Estimates for ideal, clean interfaces

estimated r2SCAN+rVV10 gives I4₁/amd TiO₂ (101) covered by Pbam Ru₅Si₃ (100) (remark: this method failed a lab check: work of separation) an ideal work of separation of 1.69 J m⁻². estimated r2SCAN+rVV10 predicts that P4₁2₁2 Ti₅Si₄ (001) covered by Pm3̄m MgPd (110) has an ideal work of separation of 2.39 J m⁻². estimated r2SCAN+rVV10 gives Pnma PtGe (101) covered by P6₃/mmc C (0001) an ideal work of separation of 0.38 J m⁻². estimated r2SCAN+rVV10 predicts that Cmc2₁ BaZnF₄ (110) covered by Pm3̄m TmTl (100) (remark: this method failed a lab check: work of separation) has an ideal work of separation of 2.57 J m⁻². estimated r2SCAN+rVV10 gives P6₃/mmc Nb₂GaC (0001) covered by I4/mcm Mo₅Si₃ (101) an ideal work of separation of 4.75 J m⁻². estimated r2SCAN+rVV10 predicts that P6̄m2 TaN (101̄0) covered by Im3̄m W (100) has an ideal work of separation of 3.84 J m⁻². estimated r2SCAN+rVV10 gives Fm3̄m Cu (110) covered by Pm3̄m MgAg (110) an ideal work of separation of 2.43 J m⁻². estimated r2SCAN+rVV10 predicts that Ti (0001) bonded to polar orthorhombic hafnia-type HfO₂ (110) (remark: this method failed a lab check: a work of adhesion's change between two substrates) has an ideal work of separation of 2.71 J m⁻². estimated r2SCAN+rVV10 gives F4̄3m BeSe (100) covered by P4/mbm Nb₃Si₂ (110) (remark: this method failed a lab check: work of separation) an ideal work of separation of 1.76 J m⁻². estimated r2SCAN+rVV10 predicts that F4̄3m InSb (111)A covered by Fm3̄m Na₂Se (111) has an ideal work of separation of 0.66 J m⁻². estimated r2SCAN+rVV10 predicts that Fd3̄m La₂Zr₂O₇ (110) covered by Cmce BaB₂Se₆ (001) has an ideal work of separation of 0.32 J m⁻². estimated r2SCAN+rVV10 gives R-3m CuAlO2(11-20) on R-3m RbLuO2(0001) an ideal work of separation of 0.35 J m⁻². estimated r2SCAN+rVV10 predicts that Cmce P (010) covered by P3̄m1 Tm₂O₂S (0001) has an ideal work of separation of 0.54 J m⁻². estimated r2SCAN+rVV10 gives Cmcm BaPd (111) covered by Pm3̄m ZrIr₃ (100) an ideal work of separation of 2.85 J m⁻². estimated r2SCAN+rVV10 predicts that Pna2₁ MgSiN₂ (100) covered by Fm3̄m DyH₂ (111) (remark: this method failed a lab check: work of separation) has an ideal work of separation of 1.77 J m⁻². estimated r2SCAN+rVV10 gives P2/c ScTaO₄ (110) covered by P2/c InTaO₄ (110) an ideal work of separation of 2.97 J m⁻². estimated r2SCAN+rVV10 gives P-6m2 NbN(10-12) on Cmcm NbB(111) an ideal work of separation of 4.16 J m⁻². estimated r2SCAN+rVV10 predicts that Cmc2₁ K₂S₃ (110) covered by Fdd2 Ba₃P₄ (010) has an ideal work of separation of 0.62 J m⁻². estimated r2SCAN+rVV10 gives Im-3m Mo(100) on Pm-3m NbRh3(110) an ideal work of separation of 5.15 J m⁻². estimated r2SCAN+rVV10 predicts that Ima2 Ca2Ga2O5(110) on C2/c SrAl4O7(110) has an ideal work of separation of 2.06 J m⁻². estimated r2SCAN+rVV10 predicts that P4₂/mnm SnO₂ (110) covered by P3̄m1 MgAl₂C₂ (101̄1) has an ideal work of separation of 1.73 J m⁻². estimated r2SCAN+rVV10 predicts that F4̄3m BN (110) covered by Pnna SnWO₄ (010) has an ideal work of separation of 0.36 J m⁻². estimated r2SCAN+rVV10 gives Pm3̄m NdCd (110) covered by Pm3̄m Pd₃Sn (110) an ideal work of separation of 3.54 J m⁻². estimated r2SCAN+rVV10 predicts that Pm3̄m Ti₃AlN (110) covered by Fm3̄m TaN (100) has an ideal work of separation of 3.82 J m⁻². estimated r2SCAN+rVV10 predicts that Pnnm Pd2B(110) on I4/mmm KAgO(101) (remark: this method failed a lab check: work of separation) has an ideal work of separation of 1.36 J m⁻². estimated r2SCAN+rVV10 predicts that Pm3̄m TiRu (110) covered by C2/m Sr₂Ru₃O₁₀ (101̄) has an ideal work of separation of 5.21 J m⁻². estimated r2SCAN+rVV10 gives P6/mmm NdGa2(10-12) on Fm-3m LiF(100) (remark: this method failed a lab check: work of separation) an ideal work of separation of 0.54 J m⁻². estimated r2SCAN+rVV10 gives R-3m Bi(01-12) on Fm-3m Pd(110) an ideal work of separation of 2.6 J m⁻². estimated r2SCAN+rVV10 gives Pmn2₁ Cu₂HgSiSe₄ (010) covered by Im3̄m Mo (100) (remark: this method failed a lab check: work of separation) an ideal work of separation of 2.9 J m⁻². estimated r2SCAN+rVV10 gives P6₃/mmc BaAgP (0001) covered by F4̄3m AlSb (111)A an ideal work of separation of 0.69 J m⁻². estimated r2SCAN+rVV10 gives I4/m Ga₂Te₅ (101) covered by P6/mmm YCu₅ (101̄0) (remark: this method failed a lab check: work of separation) an ideal work of separation of 2.09 J m⁻². estimated r2SCAN+rVV10 gives P2₁/m ZrS₃ (001) covered by Cmcm CsCuO (010) an ideal work of separation of 0.38 J m⁻².